Compound	Space group	Case	Theory	Remark	Result
MgPdTi6S12	#12	-	ML-DFT-r2SCAN	-	optical reflectivity R at 650 nm 36.0 %
(H3O)F	#62	-	ML-r²SCAN+rVV10	-	Debye temperature (Θ_D) 420 K
LaMgSbO	P4/nmm	-	ML-DFT-r2SCAN	-	intensity of the strongest IR band 1556 km/mol
ScPbSe	#166	at T = 300 K	ML-r²SCAN+rVV10	-	heat-capacity-weighted anharmonic phonon linewidth as a percentage of frequency 3.50
Li6O(TeO4)2	Fm-3m	-	ML-DFT-r2SCAN	-	electron polaron mass 0.87 m_e
CsPoF5	#62	-	ML-DFT-HSE06	-	α_e 9.8 Å³ per formula unit
Si2Au2Zn7	Imm2	-	ML-DFT-r2SCAN	-	Re ε_r at 633 nm wavelength -1.3
OsSb2O7	#14	-	ML-DFT-r2SCAN	-	avg. Im ε_inter for λ from 800 to 2500 nm 9.4
SrY6GaCo2	Cmme	-	ML-DFT-r2SCAN	-	estimated band gap in the presence of spin-orbit coupling 0.00 eV
LaY3In4O12	#6	at T = 300 K	ML-DFT-r2SCAN	-	median phonon mean free path for heat conduction 18.4 nm
LiAlBr3	#21	-	ML-r²SCAN+rVV10 and r²SCAN	-	wavenumber ν̃ of the most intense IR line 333 cm^-1
YCuPtGa2	#47	-	ML-DFT-r2SCAN	-	bulk modulus −V(∂P/∂V) 118 GPa
LiTlMnF3	#11	-	ML-DFT-HSE06	-	estimated smallest valence-to-conduction band separation at the same k-point 3.23 eV
BaMgZnBi2	#36	-	ML-r²SCAN+rVV10	-	energy separation ΔE to the next valence band 0.038 eV
NbMn4	P2/m	-	ML-DFT-r2SCAN	-	magnetization M 0.001 μB/atom
AgPS	#62	missing Ag atom	ML-DFT-HSE06	further charges may be stable	E_c − ε(0/−) 0.81 eV